Learned estimates of DFT results for real and hypothetical materials.

Formula	Space group	Theory	Δn (long-wavelength limit)
potassium silver uranium oxide (K2Ag4UO6)	P-3m1, no. 164	ML-r²SCAN shifted to the HSE06 gap with spin–orbit coupling	0.07
AlGe3HNF9	R-3c, no. 167	ML-r²SCAN+rVV10 shifted to the HSE06 gap	0.03
barium phosphide (BaP)	P-62m, no. 189	ML-r²SCAN+rVV10 shifted to the HSE06 gap	0.4
Si15H7F3N2OS	P-1, no. 2	ML-r²SCAN+rVV10 shifted to the HSE06 gap	0.3
KLiSr2Br6	P-1	ML-r²SCAN+rVV10 shifted to the HSE06 gap	0.014
mercury tin sulfide (Hg4SnS6)	Cc, no. 9	ML-r²SCAN+rVV10 shifted to the HSE06 gap	0.05
Rb3TaTe2S2	Fmm2, no. 42	ML-r²SCAN+rVV10 shifted to the HSE06 gap	0.11
francium potassium silver fluoride (FrK2AgF4)	Cmcm, no. 63	ML-r²SCAN shifted to the HSE06 gap	0.011
sodium manganese bromide (Na2Mn3Br8)	C2/m, no. 12	ML-r²SCAN+rVV10 shifted to the HSE06 gap	0.023
MgCr2GeO6	R3, no. 146	ML-r²SCAN+U shifted to the HSE06 gap	0.011
magnesium cobalt iodide (Mg2CoI6)	C2/m, no. 12	ML-r²SCAN+U+rVV10 shifted to the HSE06 gap	0.06
calcium gallium arsenide (Ca3GaAs3)	Cmce, no. 64	ML-r²SCAN+rVV10 shifted to the HSE06 gap	0.10
PbBiAsO6	R32, no. 155	ML-r²SCAN shifted to the HSE06 gap	0.06
silver magnesium uranium sulfide (Ag2Mg2US6)	C2/m, no. 12	ML-r²SCAN shifted to the HSE06 gap	0.26
InMo2(Ta2O7)2	C2/c, no. 15	ML-r²SCAN+U shifted to the HSE06 gap	0.11
hafnium manganese platinum fluoride (Hf3Mn6Pt3F34)	R-3, no. 148	ML-r²SCAN+U shifted to the HSE06 gap	0.017
Cs2Rb3InBr5Cl	P-31m, no. 162	ML-r²SCAN+rVV10 shifted to the HSE06 gap	0.006
C8H20Cl2CoO6	P-1, no. 2	ML-r²SCAN+rVV10 shifted to the HSE06 gap	0.04
Tl3Bi2SbSe6	C2/m, no. 12	ML-r²SCAN+rVV10 shifted to the HSE06 gap	0.04
S14H18INO3	P-1, no. 2	ML-r²SCAN+rVV10 shifted to the HSE06 gap	0.21
CaPt(TeO4)2	C2/m	ML-r²SCAN shifted to the HSE06 gap	0.22
radium nickel scandium oxide (RaNi2Sc8O15)	Cmc2_1, no. 36	ML-r²SCAN+U shifted to the HSE06 gap	0.027
Na2CdIn4Cl12	Pbam	ML-r²SCAN+rVV10 shifted to the HSE06 gap	0.027
potassium sodium cerium selenide (KNaCeSe3)	P2_1/m, no. 11	ML-r²SCAN+rVV10 shifted to the HSE06 gap	0.27